Rough figures, taken from calculations and perturbed at random

crystal	symmetry	system	method	result
monoclinic HfO2	-	Mg on Hf's site next to W on Hf's site	approximate HSE06	Fermi-level-dependent binding energy at mid-gap 1.61 eV
HfZrO4	Pc	1NN complex of a single Y atom replacing Zr with the Y_Zr substitutional defect, an ordered alloy	approximate HSE06	energy gain upon Y_Zr(0) + Y_Zr(0) → Y_Zr–Y_Zr(0) 0.8 eV